Estimates from a network trained on simulations for real and hypothetical materials (not calculations)

- Al<sub>0.875</sub>Ga<sub>0.125</sub>As<sub>0.875</sub>Sb<sub>0.125</sub>/GaAs grown on GaSb(001): ML-HSE06 + SOC (remark: this method failed a lab check) barrier height for holes going from the first layer to the second layer -0.37 eV
- In<sub>0.75</sub>Ga<sub>0.25</sub>As<sub>0.5625</sub>P<sub>0.4375</sub>/In<sub>0.5625</sub>Al<sub>0.4375</sub>As<sub>0.0625</sub>P<sub>0.9375</sub> grown on GaAs<sub>0.5</sub>Sb<sub>0.5</sub>(001): ML-HSE06 + SOC (remark: this method failed a lab check) barrier height for holes going from the first layer to the second layer 0.35 eV
- Hg<sub>x</sub>Mg<sub>1−x</sub>Te (x = 0.3125)/CdS<sub>0.1875</sub>Se<sub>0.0625</sub>Te<sub>0.75</sub> grown on CdTe(001): ML-HSE06 + SOC (remark: this method failed a lab check) barrier height for holes going from the first layer to the second layer -0.17 eV
- AlAs/Hg<sub>0.125</sub>Zn<sub>0.5625</sub>Cd<sub>0.3125</sub>Se grown on GaAs(110): ML-HSE06 + SOC (remark: this method failed a lab check) barrier height for holes going from the first layer to the second layer 0.18 eV
- CdSe/Hg<sub>x</sub>Mg<sub>1−x</sub>Se (x = 0.375) grown on CdTe(001): ML-HSE06 + SOC (remark: this method failed a lab check) barrier height for holes going from the first layer to the second layer 0.10 eV
- In<sub>0.25</sub>Al<sub>0.625</sub>Ga<sub>0.125</sub>Sb/InP grown on AlSb(001): ML-HSE06 + SOC (remark: this method failed a lab check) barrier height for holes going from the first layer to the second layer 0.56 eV
- In<sub>0.1875</sub>Al<sub>0.625</sub>Ga<sub>0.1875</sub>As/Zn<sub>0.8125</sub>Mg<sub>0.1875</sub>S<sub>0.1875</sub>Se<sub>0.8125</sub> grown on InP(001): ML-HSE06 + SOC (remark: this method failed a lab check) barrier height for holes going from the first layer to the second layer 0.77 eV
- Si<sub>1−x</sub>Ge<sub>x</sub> (x = 0.375)/AlAs<sub>1−x</sub>P<sub>x</sub> (x = 0.875) grown on Ge(001): ML-HSE06 + SOC (remark: this method failed a lab check) barrier height for holes going from the first layer to the second layer 0.94 eV
- AlAs<sub>1−x</sub>P<sub>x</sub> (x = 0.125)/In<sub>0.125</sub>Al<sub>0.125</sub>Ga<sub>0.75</sub>As<sub>0.8125</sub>Sb<sub>0.1875</sub> grown on GaAs(110): ML-HSE06 + SOC (remark: this method failed a lab check) barrier height for holes going from the first layer to the second layer -0.95 eV
- AlAs<sub>1−x</sub>P<sub>x</sub> (x = 0.0625)/GaP<sub>1−x</sub>Sb<sub>x</sub> (x = 0.3125) grown on In<sub>0.25</sub>Al<sub>0.75</sub>P(110): ML-HSE06 + SOC (remark: this method failed a lab check) barrier height for holes going from the first layer to the second layer -0.82 eV
- Al<sub>x</sub>Ga<sub>1−x</sub>As (x = 0.625)/Al<sub>0.5625</sub>Ga<sub>0.4375</sub>As<sub>0.8125</sub>Sb<sub>0.1875</sub> grown on GaAs(001): ML-HSE06 + SOC (remark: this method failed a lab check) barrier height for holes going from the first layer to the second layer -0.39 eV
- Si0.9375Ge0.0625/Al0.875Ga0.125As on Si0.3125Ge0.6875(001): ML-HSE06 + SOC (remark: this method failed a lab check) barrier height for holes going from the first layer to the second layer 0.32 eV
- GaP/InAs grown on GaAs(001): ML-HSE06 + SOC (remark: this method failed a lab check) barrier height for holes going from the first layer to the second layer -0.62 eV
- Si0.46875Ge0.53125/Si0.8125Ge0.1875 on Si(110): ML-HSE06 + SOC (remark: this method failed a lab check) barrier height for holes going from the first layer to the second layer 0.37 eV
- InAs0.375P0.625/InAs0.25P0.75 on GaAs(001): ML-HSE06 + SOC (remark: this method failed a lab check) barrier height for holes going from the first layer to the second layer 0.09 eV
- GaAs/AlAs0.5625Sb0.4375 on GaAs(001): ML-HSE06 + SOC (remark: this method failed a lab check) barrier height for holes going from the first layer to the second layer -0.17 eV
- Si<sub>0.21875</sub>Ge<sub>0.6875</sub>Sn<sub>0.09375</sub>/Si<sub>1−x</sub>Ge<sub>x</sub> (x = 0.90625) grown on Si<sub>0.25</sub>Ge<sub>0.75</sub>(001): ML-HSE06 + SOC (remark: this method failed a lab check) barrier height for holes going from the first layer to the second layer 0.10 eV
- In<sub>0.6875</sub>Al<sub>0.1875</sub>Ga<sub>0.125</sub>As/Cd<sub>x</sub>Mg<sub>1−x</sub>Se (x = 0.1875) grown on InP(001): ML-HSE06 + SOC (remark: this method failed a lab check) barrier height for holes going from the first layer to the second layer 1.52 eV
- In<sub>x</sub>Ga<sub>1−x</sub>As (x = 0.5625)/Zn<sub>0.125</sub>Mg<sub>0.875</sub>S<sub>0.375</sub>Te<sub>0.625</sub> grown on Zn<sub>0.375</sub>Cd<sub>0.625</sub>Se(001): ML-HSE06 + SOC (remark: this method failed a lab check) barrier height for holes going from the first layer to the second layer 0.71 eV
- Al<sub>x</sub>Ga<sub>1−x</sub>As (x = 0.9375)/In<sub>0.5</sub>Al<sub>0.5</sub>As<sub>0.125</sub>P<sub>0.875</sub> grown on GaAs(001): ML-HSE06 + SOC (remark: this method failed a lab check) barrier height for holes going from the first layer to the second layer 0.15 eV
- Cd<sub>x</sub>Mg<sub>1−x</sub>Se (x = 0.3125)/In<sub>0.125</sub>Al<sub>0.1875</sub>Ga<sub>0.6875</sub>As<sub>0.5625</sub>Sb<sub>0.4375</sub> grown on InAs<sub>0.6875</sub>P<sub>0.3125</sub>(110): ML-HSE06 + SOC (remark: this method failed a lab check) barrier height for holes going from the first layer to the second layer -1.85 eV
- In<sub>0.25</sub>Ga<sub>0.75</sub>As<sub>0.1875</sub>Sb<sub>0.8125</sub>/In<sub>0.1875</sub>Al<sub>0.8125</sub>As<sub>0.125</sub>Sb<sub>0.875</sub> grown on InAs(001): ML-HSE06 + SOC (remark: this method failed a lab check) barrier height for holes going from the first layer to the second layer 0.33 eV
- Hg0.5Zn0.5S/GaP0.25Sb0.75 on GaAs(001): ML-HSE06 + SOC (remark: this method failed a lab check) barrier height for holes going from the first layer to the second layer -1.69 eV
- Ge/In<sub>0.3125</sub>Ga<sub>0.6875</sub>As<sub>0.5</sub>P<sub>0.5</sub> grown on InP(001): ML-HSE06 + SOC (remark: this method failed a lab check) barrier height for holes going from the first layer to the second layer 0.68 eV